| compound | symmetry | case | method | result |
|---|---|---|---|---|
| C12H8N4S | C2/c | temperature: 300 | ML-r2SCAN+rVV10 | lattice contribution to the thermal conductivity at 300 K (directional average, single isotope per element, r2SCAN + BTE) 1.66 W/m-K |
| CoH5N5O3Sn5 | P21/c | (20-1) face, from the bulk band edges | ML-r2SCAN+rVV10 | E_vac − E_VBM 4.36 eV |
| As4Ga4HgSe | Cm | - | ML-r2SCAN | bulk elastic modulus 66 GPa |
| CuMgZnZr | F-43m | (110) face | ML-r2SCAN | surface energy 1.51 J m⁻² |